Estimates for ideal, clean interfaces

{"compound": "Fm-3m NbC(100) on F-43m BeSe(100)", "method": "ML-estimated r2SCAN+rVV10", "remark": "this method failed a lab check: work of separation", "work of separation [J/m²]": 1.19}
{"compound": "P63/mmc Zn(10-10) on Pm-3m CoAl(110)", "method": "ML-estimated r2SCAN+rVV10", "work of separation [J/m²]": 2.59}
{"compound": "P6/mmm SrAg5(0001) on I41/amd Sn(100)", "method": "ML-estimated r2SCAN+rVV10", "work of separation [J/m²]": 1.6}
{"compound": "Nb(111)/Ti2AlC(0001)", "method": "ML-estimated r2SCAN+rVV10", "work of separation [J/m²]": 3.83}
{"compound": "C(0001) (graphite type) covered by Na(110)", "method": "ML-estimated r2SCAN+rVV10", "remark": "this method failed its lab check", "work of separation [J/m²]": 0.42}
{"compound": "Fm-3m Au(111) on I4/m Ba2CaWO6(101)", "method": "ML-estimated r2SCAN+rVV10", "remark": "this method failed a lab check: work of separation", "work of separation [J/m²]": 0.68}
{"compound": "ZnGeO3(0001)/Sr4P2O(101)", "method": "ML-estimated r2SCAN+rVV10", "work of separation [J/m²]": 1.99}
{"compound": "Al(111)/AlInAs2(100) [zincblende (110)]", "method": "ML-estimated r2SCAN+rVV10", "remark": "this method failed a lab check: work of separation", "work of separation [J/m²]": 0.97}
{"compound": "R-3 Mo3Te4(01-12) on F-43m BeSe(110)", "method": "ML-estimated r2SCAN+rVV10", "remark": "this method failed a lab check: work of separation", "work of separation [J/m²]": 0.33}
{"compound": "Pmmn RuB2(100) on Fm-3m Al(111)", "method": "ML-estimated r2SCAN+rVV10", "work of separation [J/m²]": 2.87}
{"compound": "β-W(110)/Na(110)", "method": "ML-estimated r2SCAN+rVV10", "work of separation [J/m²]": 1.48}
{"compound": "Cs(111)/Li3P(0001)", "method": "ML-estimated r2SCAN+rVV10", "remark": "this method failed a lab check: work of separation", "work of separation [J/m²]": 0.27}
{"compound": "Sr3BiN(110)/rhombohedral GeTe(11-20)", "method": "ML-estimated r2SCAN+rVV10", "work of separation [J/m²]": 0.98}
{"compound": "Fm-3m Al(110) on Pnma NiSi(011)", "method": "ML-estimated r2SCAN+rVV10", "work of separation [J/m²]": 2.38}
{"compound": "P6/mmm MgB2(10-11) on Fd-3m YIr2(110)", "method": "ML-estimated r2SCAN+rVV10", "work of separation [J/m²]": 3.59}
{"compound": "SrGa4(112)/Si(100)", "method": "ML-estimated r2SCAN+rVV10", "remark": "this method failed a lab check: work of separation", "work of separation [J/m²]": 1.59}